Learned estimates of DFT results for known or invented materials (not simulated directly)

[ML-r2SCAN+rVV10] amorphous Fe oxynitride with 14% N (remark: a learned potential made the glass): density = 5.25 g/cm³
[ML-r2SCAN] W0.67Ni0.25Hf0.08 amorphous alloy (remark: a learned potential made the glass): density = 16.44 g/cm³
[ML-r2SCAN] amorphous Co80Zr14B6 (remark: a learned potential made the glass): density = 8.31 g/cm³
[ML-r2SCAN+rVV10] amorphous Ti37Sr32P31 oxide (remark: a learned potential made the glass): density = 3.69 g/cm³
[ML-r2SCAN+rVV10] amorphous Zr60N28Ag6Ge6 oxide (remark: a learned potential made the glass): density = 5.14 g/cm³
[ML-r2SCAN+rVV10] a-Ti0.62La0.38O1.81 (remark: a learned potential made the glass): density = 5.00 g/cm³
[ML-r2SCAN+rVV10] amorphous silicon lanthanum aluminum oxynitride (Si0.65La0.3Al0.05O0.578N0.831) (remark: a learned potential made the glass): density = 4.25 g/cm³
[ML-r2SCAN] Co0.67W0.14B0.1Fe0.09 amorphous alloy (remark: a learned potential made the glass): density = 10.67 g/cm³
[ML-r2SCAN+rVV10] a-Si0.57Al0.24Ge0.19O1.88 (remark: a learned potential made the glass): density = 2.64 g/cm³
[ML-r2SCAN+rVV10] amorphous Si60Hf26Ti14 oxide (remark: a learned potential made the glass): density = 4.06 g/cm³
[ML-r2SCAN+rVV10] a-In0.49Sn0.28Hf0.23O1.75 (remark: a learned potential made the glass): density = 7.40 g/cm³
[ML-r2SCAN+rVV10] a-Al0.46La0.4Nb0.14O1.64 (remark: a learned potential made the glass): density = 4.89 g/cm³
[ML-r2SCAN+rVV10] a-Se0.62Sn0.32Hf0.06 (remark: a learned potential made the glass): density = 5.52 g/cm³
[ML-r2SCAN+rVV10] a-Al0.71Zr0.17P0.12O1.7 (remark: a learned potential made the glass): density = 3.51 g/cm³
[ML-r2SCAN+rVV10] amorphous La38Ta31Hf31 oxide (remark: a learned potential made the glass): density = 7.75 g/cm³
[ML-r2SCAN+rVV10] a-Ta0.57Sc0.43O2.07 (remark: a learned potential made the glass): density = 6.59 g/cm³